Learned estimates of DFT results for real and hypothetical materials (not simulated directly).

ML-r²SCAN gives tetragonal Ni4Pt4Ag (space group I4/mmm) a logarithmic volume derivative of the magnetic moment of 0.82.